# Values estimated by a neural network for possibly hypothetical materials

compound  space group  theory  R at the reflectance dip [%]
Mn3Ba5O  #140  ML-r²SCAN+rVV10  36.8
SnRu3Sc2  #65  ML-DFT-r2SCAN  38.1
BaLaZn2In4  Amm2  ML-DFT-r2SCAN  57.6
MgCuYGe2  #119  ML-DFT-r2SCAN  45.5